# Predictions of a model fitted to DFT for possibly hypothetical materials (not first-principles results)

With ML-r2SCAN+rVV10, we obtain for Rb2Hf3TlFe3S9 (space group P-1) a hole effective mass mh* of 6 mₑ. With ML-r2SCAN, we obtain for a V3Tc/a-Al2O3 stack (remark: a learned potential made the glass) an unrelaxed interfacial separation energy per unit area of 2.8 J/m2. With ML-r2SCAN, we obtain for paired Li-on-Nb and Nb-on-Li antisites in NbAlLi4O6 (space group C2) (charge: 0) a formation energy of a close antisite pair of 1.6 eV. With ML-HSE06 with spin–orbit coupling, we obtain for InAs0.625P0.1875Sb0.1875/InAs0.5P0.5 on InP(001) (remark: this method failed a lab check) an Ec(InAs0.5P0.5) - Ec(InAs0.625P0.1875Sb0.1875) of 0.1 eV. With ML-r2SCAN, we obtain for MnNi4O5 (space group R-3m) an electronic part of the relative permittivity (εel) of 5.8. Calculations on Ba2Hf2Bi3AsRh3 (11-20) (space group P-6m2) with ML-r2SCAN+rVV10 yield a work function Φ of 3.7 eV. With ML-r2SCAN, we obtain for VNi2 on CdSe(10-10) a γ_int of 1.1 J/m2. Calculations on CuCaLi3Te3 (10-1) (space group P21/m) with ML-r2SCAN+rVV10 yield a surface formation energy of 0.4 J/m2. With ML-HSE06, we obtain for Mo4Ca3SrO16 (0001) (space group P32) (from the bulk band edges) an ionization potential (IP) of 7.9 eV. With ML-r2SCAN with HSE06 band edges, we obtain for the Vac_O defect in Al2La2SrO7 (space group Cmcm) (remark: further charges may be stable) a (+/0) thermodynamic transition level above the valence band edge of 4.1 eV. With ML-r2SCAN+U and HSE06, we obtain for WZnO4 (space group Cmcm) an electronic part of the relative permittivity (εel) of 3.5. With ML-r2SCAN+rVV10 with HSE06 band edges, we obtain for a hexagonal Mg(10-11) contact to tetragonal PbF4(001) (remark: this method failed a lab check) an n-type Schottky barrier height of -0.2 eV.